Compound; Space group; Theory; Elastic constant (C12) [GPa]
rhombohedral Sr₆La₃Ge₈; R3m; ML-r2SCAN; 25
tetragonal Ca₂ScO₃F; I4mm; ML-r2SCAN; 71
rhombohedral Fe₃InAgS₂; R3̄m; ML-r2SCAN; 53
rhombohedral Sr₁₂P₆O; R3̄; ML-r2SCAN; 25
monoclinic BaSnGeO₅; C2/c; ML-r2SCAN; 71
tetragonal Sc₃Zn₂Au; P4/mmm; ML-r2SCAN; 73
orthorhombic TaCr₂CuB₄; Pmm2; ML-r2SCAN; 132
monoclinic AcGd₃Sc₄O₁₂; Pm; ML-r2SCAN; 122
monoclinic In₂NiMnO₆; C2/c; ML-r2SCAN+U; 125
monoclinic Gd₂N₃B₆; C2/c; ML-r2SCAN; 88
Mg3O2; P4/nmm; ML-r2SCAN; 70
monoclinic Y₂SnSe₄; C2/m; ML-r2SCAN+rVV10; 29